Estimated by a model fitted to DFT

Task: estimate the surrogate HSE06 result for the La_Zr-Sn_Zr complex in monoclinic ZrO2.
Answer: complex binding energy, La_Zr(+1) + Sn_Zr(0) → La_Zr–Sn_Zr(+1) 0.48 eV

Task: estimate the ML-HSE06 result for a nearest-neighbor pair of S substituting for O and substitutional Nb on the Sn sublattice in litharge-type SnO.
Answer: binding energy in the neutral charge state 0.03 eV

Task: estimate the ML-estimated HSE06 result for the 1NN complex of P at a site normally held by Ga with C occupying one N site in hexagonal GaN.
Answer: charge-neutral pair binding energy 3.78 eV

Task: estimate the surrogate HSE06 result for tin on the zinc site beside substitutional gallium on the zinc sublattice in wurtzite ZnO (space group P63mc).
Answer: binding energy with pair and constituents neutral -0.05 eV